Ag2SnTe2S in Cc, Br on S's site, in the growth that favours it most
functional: ML-r²SCAN with HSE06 band edges
remark: further charges may be stable
formation energy (EF = Eg/2): 0.79 eV

Pnma MgB4(101) on Fd-3m Si(100)
functional: ML-r²SCAN+rVV10 with HSE06 band edges
valence band offset ΔEv (positive if lower in Si): 0.72 eV

monoclinic neodymium orthoantimonate (NdSbO4) in No. 14
functional: ML-r2SCAN meta-GGA
conduction-band effective mass: 0.51 m_0

Zr4RhCr in Cmmm, (201) surface
functional: ML-r²SCAN+rVV10
surface energy σ: 2.05 J/m2

tetragonal KHoAl5CuTe10 in No. 123
functional: ML-r²SCAN and r²SCAN+rVV10
ε(0): 11.2

NbSc(CaO3)2 in Ccce, at 300 K
functional: ML-r2SCAN meta-GGA
kL (no isotope scattering): 4.5 W/mK

tetragonal strontium platinum selenide (Sr2PtSe4) in No. 139
functional: ML-r²SCAN+rVV10
modulus of rigidity (G): 23.7 GPa

monoclinic ZrSe2Cl2 in No. 12
functional: ML-r²SCAN+rVV10
conduction-band effective mass: 1.13 m_0